Estimates, from a fitted model

ML-estimated maximum zone-centre phonon frequency [wavenumbers]:
BrRhS | 398
ZrNa2Br6 | 248
CeHO | 990
Y4Zr3O12 | 765
HoVTeO7 | 933
Co2Al2S5 | 495
Ca4SiP4 | 468
K2LiSc0.91Cr0.09F6 | 545
Ag5Sr6O15 | 607
LuCr3(BO3)4 | 1325
Ce5B4N5 | 1003
KHS2O7 | 2000
AlDySi | 381
beta-HgCrO4 | 936
CoZrSe | 279
Sr1.8Ba0.2CoO2Cu2S2 | 535
Hf2Sm2O7 | 768
SrAgC2 | 1777
FeBa2TeO6 | 726
Al2NaCl5O | 792
MgBa2TeS6 | 413
Ta2RuS2O11 | 1215
LiSeCAs | 1343
In0.8Ga0.2N (P6_3mc) | 658
Sr11C2N10 (P4_2/mnm) | 1686
K2TeC2 | 1481
HfNF | 710
ErAsO4 | 899
MgBa2SO6 (Fm-3m) | 892
Ca2Rb3Cl18Br7 | 381
NaSeH | 2328
Sc3SiC | 550